Learned estimates of DFT results for materials that may not exist

[ML-r²SCAN with spin–orbit coupling] LiAgTl2Br4 (I-42m, No. 121): valence spin splitting = 5.66 meV
[ML-r²SCAN with spin–orbit coupling] Tl2CdSiTe4 (I-42m): valence spin splitting = 0.00 meV